Neural-network predictions for possibly hypothetical materials (not first-principles results).

Calculations on YAlOS$_{2}$ (space group P4/nmm, No. 129) with ML-r2SCAN+rVV10 yield an electron effective mass of 0.41 m_e.

Calculations on orthorhombic GeSe(100) covered by hexagonal WC(10$\bar{1}$1) with ML-r2SCAN+rVV10 (remark: this method failed a lab check) yield a work of separation of 2.14 J/m².

With ML-r2SCAN+rVV10 with HSE06 band edges, we obtain for the monolayer α-In$_{2}$Se$_{3}$ (octahedral In down)/Cd(0001) interface (remark: this method failed a lab check) an electron barrier of -0.57 eV.

With ML-r2SCAN+rVV10, we obtain for K$_{9}$Hg$_{5}$TlTe$_{5}$ (space group I$\bar{4}$, No. 82) a hole mass of 1.97 m_e.